AgMg (110)/Pt-terminated PtCoO2 (0001) interface | ML-r2SCAN+rVV10 (remark: this method failed a lab check) | work of separation 4.50 J m⁻²
scandium trialuminide (111)/B-terminated hafnium diboride (0001) interface | ML-r2SCAN+rVV10 (remark: this method failed a lab check) | work of separation 3.88 J m⁻²
Ru(0001) on BaF2(110) (fluorite structure) | ML-r2SCAN+rVV10 (remark: this method failed a lab check) | work of separation 0.48 J m⁻²
rhodium (111)/B-terminated dimolybdenum boride (001) interface | ML-r2SCAN+rVV10 (remark: this method failed a lab check) | work of separation 5.03 J m⁻²
K(110) on Mo5Si3(101) (W5Si3 structure) | ML-r2SCAN+rVV10 (remark: this method failed a lab check) | work of separation 1.18 J m⁻²
tungsten (110)/PtCoO2 (01−12) interface | ML-r2SCAN+rVV10 (remark: this method failed a lab check) | work of separation 3.68 J m⁻²
indium (101)/BaO-terminated barium stannate (001) interface | ML-r2SCAN+rVV10 (remark: this method failed a lab check) | work of separation 0.65 J m⁻²
tin (100)/calcium oxide (001) interface | ML-r2SCAN+rVV10 (remark: this method failed a lab check) | work of separation 0.59 J m⁻²